Output of a DFT surrogate.

ML-r²SCAN+rVV10 with HSE06 band edges run on Fm-3m HfO2(111) on P63/mmc InSe(0001) finished: conduction band offset E_c(HfO₂) − E_c(InSe) = 2.41 eV
ML-r²SCAN with HSE06 band edges run on YMo₂SbO₉ (C2/c, no. 15), hydrogen atom occupying an oxygen lattice site (HO) (remark: further charges may be stable) finished: (+1/0) thermodynamic transition level below the conduction band edge = 1.53 eV
ML-DFT-r2SCAN run on Sr2AuIn8 (P4/mmm) finished: volume-normalized absorption cross section of a small nanosphere in water (700–1350 nm) = 2.60 μm²/μm³
ML-r²SCAN shifted to the HSE06 gap+SOC run on Pb₂MgBr₆ (C2/m, no. 12) finished: Abbe number = 12.7